Approximate values: calculated results with some random noise added.

Within approximate r2SCAN, the association energy for B_{Ga}^{×} + Fe_{Ga}′ → (B_{Ga}–Fe_{Ga})′ (positive means attraction) for B_{Ga}-Fe_{Ga} in GaN comes to -0.13 eV.
The approximate HSE06 data give the association energy for E_F at midgap (positive means attraction) for Be on Ga's site next to Fe on Ga's site in β-Ga2O3 (C2/m) as about -0.32 eV.
Within approximate HSE06, the association energy for E_F at the VBM (positive means attraction) for H_{i}-H_{i} in ZnSe comes to about 0.01 eV.
At the approximate HSE06 level, the association energy for Fermi level at the host's own trapped hole's level (positive means attraction) for Mg_{Hf}-Sc_{Hf} in ordered Hf0.5Zr0.5O2 (#7, an ordered alloy) (remark: the host may rearrange around Mg_Hf–Sc_Hf(+2); the host may rearrange around Mg_Hf(+1); a lower state of Mg_Hf(+1) may be missing; the host may rearrange around Sc_Hf(+1)) is 1.01 eV.
Applied to As_{Si}-O_{C} in 4H-SiC, approximate r2SCAN gives the association energy for As_{Si}^{•} + O_{C}^{×} → (As_{Si}–O_{C})^{•} (positive means attraction) as about 2.85 eV.
The predicted association energy for B_{Ge}′ + Si_{Ge}^{×} → (B_{Ge}–Si_{Ge})′ (positive means attraction) for B_{Ge}-Si_{Ge} in Ge, using approximate HSE06, is about 0.2 eV.
The association energy for v_{O}′′ + v_{O}^{×} → (v_{O}–v_{O})′′ (positive means attraction) for a vacancy of O next to a vacancy of O in HfSiO4 (I41/amd), according to approximate r2SCAN, is about 0.52 eV.
Our approximate PBE0 estimate of the association energy for B_{Si}^{×} + C_{N}^{×} → (B_{Si}–C_{N})^{×} (positive means attraction) for B_{Si}-C_{N} in Si2N2O (#36) (remark: B_Si–C_N can rearrange into a lower defect) is about 0.6 eV.
